Ba2GdTaO6 (I4/mmm) by ML-r2SCAN -> electron–LO-phonon coupling constant α_e 2.78
Al2CaGeO6 (C2) by ML-r2SCAN -> electron–LO-phonon coupling constant α_e 1.88
CrMg2SrN4 (Pmn21) by ML-r2SCAN -> electron–LO-phonon coupling constant α_e 2.77
NaInCr4S8 (F-43m) by ML-r2SCAN+rVV10 and r2SCAN -> electron–LO-phonon coupling constant α_e 0.38
Pb2Ba3O7 (Fmm2) by ML-r2SCAN -> electron–LO-phonon coupling constant α_e 1.79
TiBe2Sm2O7 (P-421m) by ML-r2SCAN -> electron–LO-phonon coupling constant α_e 4.7
Zn3Be3Te4Se2 (P-3m1) by ML-r2SCAN+rVV10 and r2SCAN -> electron–LO-phonon coupling constant α_e 0.50
TlB5O10H2 (C2) by ML-r2SCAN -> electron–LO-phonon coupling constant α_e 3.01